Approximate values: calculated results with some random noise added.

Note on the H_i–C_O pair in monoclinic ordered Hf0.5Zr0.5O2 (Pc, compositionally ordered alloy): transition level (+3/+5) above Ev with approximate r2SCAN is about 1.6 eV.
If you need the donor level (0/+1) above Ev for the H_i–Zn_In pair in bixbyite indium sesquioxide, approximate HSE06 gives 0.45 eV.
The double donor level (+1/+2) above Ev that approximate r2SCAN assigns to Zr on Si's site next to interstitial Cu in α-quartz SiO2 (P3221) is 0.45 eV.
The approximate PBE0 value of the transition level (-2/0) above Ev for the O_N–Ge_Al pair in aluminum nitride (AlN) is 5.83 eV.
Based on approximate r2SCAN, the double donor level (+1/+2) above Ev for the Va_O–Nb_Zr pair in monoclinic zirconium oxide (P2_1/c) is estimated at about 2.7 eV.
At the approximate r2SCAN level, the donor level (0/+1) above Ev for Sn on Si's site next to interstitial C in diamond cubic Si (Fd-3m) is about 0.2 eV.
For F on O's site next to La on Zr's site in monoclinic ZrO2 (P21/c), the donor level (0/+1) above Ev expected from approximate PBE0 is about 0.98 eV.
